Estimates for ideal, clean interfaces

Q: What does ML-estimated r²SCAN+rVV10 give for Fm-3m Ag(110) on I-42m Cu2HgSiTe4(110) (remark: this method failed a lab check: work of separation)?
A: The work of separation is 1.2 J/m².

Task: estimate the ML-estimated r²SCAN+rVV10 result for TiRu (111)/Pd (110).
Answer: work of separation 5.2 J/m²

Task: estimate the ML-estimated r²SCAN+rVV10 result for ThN (100)/MgO (100) (remark: this method failed a lab check: work of separation).
Answer: work of separation 0.6 J/m²

Q: What does ML-estimated r²SCAN+rVV10 give for rhombohedral BaTiO$_{3}$ (11-20)/BaZrO$_{3}$ (110)?
A: The work of separation is 2.9 J/m².

Q: What does ML-estimated r²SCAN+rVV10 give for Ni (111)/TaB (010)?
A: The work of separation is 5.2 J/m².

Q: What does ML-estimated r²SCAN+rVV10 give for Fm-3m Co2MnSn(111) on P63/mmc AuSn(0001)?
A: The work of separation is 3.5 J/m².

Q: What does ML-estimated r²SCAN+rVV10 give for NbSi$_{2}$ (10-10)/PtP$_{2}$ (110) (remark: this method failed a lab check: work of separation)?
A: The work of separation is 2.8 J/m².

Task: estimate the ML-estimated r²SCAN+rVV10 result for TiC (100)/LaZn$_{5}$ (11-21).
Answer: work of separation 2.2 J/m²

Q: What does ML-estimated r²SCAN+rVV10 give for AlInP$_{2}$ (100) [zincblende (110)]/Ag$_{2}$SeO$_{4}$ (011)?
A: The work of separation is 1.7 J/m².

Task: estimate the ML-estimated r²SCAN+rVV10 result for Sr(001) on SrSnO3(001) (orthorhombic perovskite structure) (remark: this method failed a lab check: a work of adhesion's change between two substrates).
Answer: work of separation 2.4 J/m²

Task: estimate the ML-estimated r²SCAN+rVV10 result for P4/mmm TiAl(001) on Pnma LaInO3(110) (remark: this method failed a lab check: work of separation).
Answer: work of separation 3.5 J/m²

Task: estimate the ML-estimated r²SCAN+rVV10 result for ZnSb (010)/MgB$_{7}$ (010).
Answer: work of separation 2.3 J/m²